Surrogate-model predictions

tetragonal strontium titanate, defect pair of a W-on-Sr substitution and the Be interstitial; surrogate hybrid DFT (HSE06); binding energy E$_{b}$ (energy released on pairing) for (W$_\text{Sr}$-Be$_\text{i}$)$^{+2}$ formed from W$_\text{Sr}^{0}$ + Be$_\text{i}^{+2}$: 0.58 eV
hexagonal La2O3 (P-3m1), Al on La's site next to interstitial Cl; ML-hybrid DFT (HSE06); binding energy E$_{b}$ (energy released on pairing) for (Al$_\text{La}$-Cl$_\text{i}$)$^{0}$ formed from Al$_\text{La}^{0}$ + Cl$_\text{i}^{0}$: 0.65 eV